Surrogate-model predictions

rhombohedral RbLuO2(0001) deposited on TiO2(110) [P4_2/mnm]
functional: ML-r2SCAN+rVV10
work of separation (WoS): 0.6 J/m²

orthorhombic CoB(210) deposited on cubic Li3Sb(110)
functional: ML-r2SCAN+rVV10
remark: this method failed a lab check: work of separation
work of separation (WoS): 1.86 J/m²

Fm-3m Ac(111) on P63/mmc Al5C3N(0001)
functional: ML-r2SCAN+rVV10
remark: this method failed a lab check: work of separation
work of separation (WoS): 1.17 J/m²

CsCl-type LiTl(110) deposited on cubic ScPd3(110)
functional: ML-r2SCAN+rVV10
work of separation (WoS): 2.65 J/m²